Machine-learning estimates for real and hypothetical materials.

ML-r2SCAN+rVV10 gives rhombohedral Ba3As2O8(01-12) covered by rhombohedral NaScO2(0001) (remark: this method failed a lab check) a work of separation of 0.90 J/m².

ML-r2SCAN with HSE06 band edges gives Zr_Th in triclinic Th7ZrO16 [P-1, no. 2] (at the allowed chemical potentials that minimize its formation energy) (remark: further charges may be stable) a formation energy with Fermi level in mid gap of 0.30 eV.

ML-DFT-PBEsol gives triclinic MgScMnGa5Rh2 [P1, no. 1] a resistivity at 300 K of 69 μΩ cm.

ML-DFT-r2SCAN predicts that Ca4GeN4 [P21/c] has a shear modulus of 48.0 GPa.

ML-r2SCAN+rVV10 gives amorphous Si16.92Ti15.26Nb1O66.83 (remark: a learned potential made the glass) a density of 2.88 g/cm³.

ML-RPBE gives the triclinic BaSrAl4O8 (1-10) surface [P1, no. 1] an adsorption energy of COOH by RPBE of -0.31 eV.

ML-r2SCAN+U gives triclinic CaV4O4(SO4)4 [P-1, no. 2] a bulk modulus of 67 GPa.

ML-DFT-r2SCAN gives the trigonal Hf5ScN6 (11-20) surface [P-3m1, no. 164] an adsorption energy of F by r2SCAN of -3.02 eV.

an ML model of the study of adsorption in HSE06+D4 (starting from r2SCAN's structures) gives the monoclinic Ba2InUS6 (10-4) surface [P21/c, no. 14] an adsorption energy of C by HSE06+D4 of 4.27 eV.

ML-r2SCAN+rVV10 gives orthorhombic Ge8Sb2Te2Se11 [Pmmm, no. 47] a shear modulus of 27.6 GPa.

ML-HSE06+SOC gives the Al0.4375Ga0.5625N/ZnO heterojunction, strained to GaN (0001) (remark: this method failed a lab check) a hole barrier from the first layer into the second of -0.38 eV.

ML-DFT-r2SCAN predicts that V_Nb⁰ in orthorhombic PaNb15 [Cmmm, no. 65] (Nb-rich limit) has a defect formation energy of 2.35 eV.

ML-r2SCAN+rVV10, quasi-harmonic to first order gives cubic CdTh3N4 [Pm-3m, no. 221] a mean linear thermal expansion at 300 K by r2SCAN of 7.8 10⁻⁶/K.

ML-DFT-r2SCAN predicts that orthorhombic Ba3(PO4)Cl3 [Cmc21, no. 36] has a mean electron mass of 0.60 electron masses.

ML-DFT-HSE06 predicts that orthorhombic BaCaAsN2 [Fddd, no. 70] has an estimated band gap of 0.00 eV.

ML-DFT-r2SCAN predicts that YZnIrRh [Cmcm] has an estimated band gap of 0.00 eV.